Estimates, from a fitted model

For each compound: ML-estimated band gap [electron volts]; ML-estimated shear modulus [GPa]; ML-estimated heat of formation [eV/atom]; ML-estimated room-temperature thermal conductivity [W/mK]
Hf2Ca2Mn3Br8O32 | 2.71 24.1 -1.04 1.6
SrZn0.99Mn0.01V2O7 | 2.53 31.0 -2.54 1.7
RbTbBeCd4Se7 | 2.04 17.1 -1.05 0.72
Ni0.96Nb0.04O | 3.70 87 -1.32 17
Sr2P1.9Nb0.1Se6 | 2.39 15.0 -1.12 0.9
CaLa2Mg2N4 | 2.29 67 -1.25 2.6
Eu0.08Ba3.92Ge3S9Br2 | 2.74 15.2 -1.56 0.76
InTeAs | 0.74 18.3 -0.28 1.5